Output of a DFT surrogate (not calculations):

When YPt3 on F-terminated diamond(110) is calculated with ML-r2SCAN with HSE06 band edges (remark: this method failed a lab check), the Schottky barrier height for electrons is 0.73 eV.
We ran ML-r2SCAN+rVV10 on the (010) surface of Zn5Ga4As4Te5 in Imm2 and found that its ionization potential is 5.16 eV.
We ran ML-r2SCAN meta-GGA on the Nb-Ag-Bi compound Nb₂Ag₉Bi in P4/mmm and found that its plasma frequency ωp is 3.70 eV.
When substitutional magnesium on the aluminum site (MgAl) in InAl₂P₃ (indium aluminum phosphide) in Cc (in the growth limit that most favours this defect) is calculated with ML-r2SCAN with HSE06 band edges (remark: further charges may be stable), the formation energy for EF in the middle of the band gap is 0.54 eV.